SiTe2 homobilayer
functional: ML-r²SCAN+rVV10
remark: this method failed a lab check
energy per unit area required to separate the layers: 0.296 J/m²

ZrSiS4 homobilayer
functional: ML-r²SCAN+rVV10
remark: this method failed a lab check
energy per unit area required to separate the layers: 0.263 J/m²

bilayer TcTe2
functional: ML-r²SCAN+rVV10
remark: this method failed a lab check
energy per unit area required to separate the layers: 0.329 J/m²

CuTe2Br homobilayer
functional: ML-r²SCAN+rVV10
remark: this method failed a lab check
energy per unit area required to separate the layers: 0.314 J/m²

NiHCl homobilayer
functional: ML-r²SCAN+rVV10
remark: this method failed a lab check
energy per unit area required to separate the layers: 0.248 J/m²

bilayer YSe3
functional: ML-r²SCAN+rVV10
remark: this method failed a lab check
energy per unit area required to separate the layers: 0.372 J/m²

bilayer Nb2AgS4
functional: ML-r²SCAN+rVV10
remark: this method failed a lab check
energy per unit area required to separate the layers: 0.406 J/m²

bilayer InGeTe
functional: ML-r²SCAN+rVV10
remark: this method failed a lab check
energy per unit area required to separate the layers: 0.253 J/m²